Estimates, from a fitted model

Columns: ML-estimated volume per atom [Å³/atom]; ML-estimated coefficient of thermal conductivity [W/m·K]; ML-estimated linear coefficient of thermal expansion [10⁻⁶/K]
Cs2Sn2.85Ge0.15ZnSe8: 33 0.55 18.9
In8 Ir13 P3 (P-1, no. 2): 16.4 13.6 9.8
Ag1 Al1 Br1 F1 O4: 14.0 0.96 20.5
Lu2C0.96Eu0.04Cl2: 21 4.24 14.2
O2 Pr1 Tb2: 20 10.5 12.0
N2 O12 P10 Ru3: 15.2 4.20 9.2
C2 F6 Na1 O6 Se2: 14.3 1.07 33.6
H4 O5 P2 Si6 Zn1: 15.4 4.43 11.1
Ca2Ga9Pd3 (C2/c): 17.5 20.1 16.2
RbMo3I7: 37 0.73 29.9
Ge3 K8 Mg2: 38 0.84 34.3
Nd2TaAgO6 (P21/c): 13.8 1.19 8.2
K3B9H18C4: 10.6 2.42 32.9
As7Cu9La2Zr3: 17.1 2.73 13.7
La5As2ClO10: 16.7 1.70 13.4
CeB8BrO20: 13.5 5.7 14.3